Predictions of a model fitted to DFT for real and hypothetical materials (not simulated directly):

[ML-DFT-r2SCAN] Mo3Sn3Ta2(101) surface in I4cm, No. 108: surface energy = 1.68 J/m2
[ML-DFT-r2SCAN] Zr2TiN4 in Pnma: r2SCAN electronic dielectric constant = 10.2
[ML-r2SCAN+rVV10] bilayer TaTe2 (remark: this method failed a lab check): interfacial work of separation = 0.413 J/m2
[ML-DFT-HSE06] C6H4Au2Br6N2S2 in C2/c, No. 15: predicted Eg = 1.98 eV
[ML-DFT-r2SCAN] K4Al2Ti5Nb4O25 in P1 (remark: without LO-TO splitting): top zone-centre optical mode = 987 1/cm
[ML-r2SCAN+D4] Li3NaO2 in Ia-3, No. 206: bulk modulus B0 = 73 GPa
[ML-DFT-PBEsol] Ni3Ti in P63/mmc, No. 194: bulk modulus B0 = 225 GPa
[ML-DFT-r2SCAN] Li2S2Se3ThZn2 in Cmcm, No. 63: shear modulus of elasticity = 21.0 GPa
[ML-r2SCAN+rVV10 with HSE06 band edges] ZrTeSe2 in P21/m, Sn on Te's site, in the growth that favours it most (remark: further charges may be stable): defect formation enthalpy with the Fermi energy at midgap = 1.45 eV
[ML-DFT-HSE06] amorphous Ge32Ta23S45 (remark: a learned potential made the glass): predicted band gap Eg excluding band-tail states = 2.22 eV
[ML-r2SCAN+rVV10] amorphous Sn33Ga27Sb21Zn19 oxide (remark: a learned potential made the glass): formation energy = -1.76 eV atom⁻¹
[ML-DFT-r2SCAN] crystalline NbYC2 gate on amorphous ZrO2 (remark: a learned potential made the glass): work of separation with slabs frozen at the interface geometry = 2.98 J/m2
[ML-r2SCAN with HSE06 band edges] ZrNi3/diamond(001) contact (remark: this method failed a lab check): electron barrier height = 4.30 eV
[ML-DFT-r2SCAN] AlGa3Hf2Mn2O14 in C2/c, No. 15: total (electronic + ionic) dielectric constant = 18.3
[ML-r2SCAN, quasi-harmonic to first order] K2NbO6Ta in Amm2, No. 38: average linear CTE at 300 K (r2SCAN) = 9.1 ppm/°C
[ML-r2SCAN+rVV10] cubic Cu(111)/tetragonal ScPO4(110) (remark: this method failed a lab check): separation work = 0.62 J/m2
[ML-r2SCAN with HSE06's shift] non-crystalline 69.3HfO2·27.5Al2O3·3.3Ta2O5 (remark: a learned potential made the glass; this method failed a lab check): predicted E_Tauc = 5.37 eV
[ML-DFT-r2SCAN] KMgN in P4/nmm, No. 129, neutral N monovacancy (V(N)), N-rich growth conditions: formation energy E_f = 3.13 eV
[ML-DFT-r2SCAN] Os in Fm-3m, No. 225, dilute-limit Ga incorporation: solution energy relative to the elemental solute = 0.59 eV
[ML-DFT-r2SCAN] non-crystalline (HfO2)0.6(SiO2)0.36(TiO2)0.04 (remark: a learned potential made the glass): static dielectric constant ε0 = 11.8
[ML-DFT-r2SCAN] TiPdGe/AlGaSb2(001) contact: interface energy = 0.75 J/m2
[ML-DFT-HSE06] CoRhSb2Zr2 in Pm, No. 6: predicted Eg = 1.41 eV
[ML-r2SCAN with HSE06 band edges] ScGe/InAlAs2(110) contact (remark: this method failed a lab check): electron barrier height = 0.33 eV
[ML-DFT-r2SCAN] Al4BaRh4Sr3 in Imma, No. 74: free-carrier plasma frequency = 2.88 eV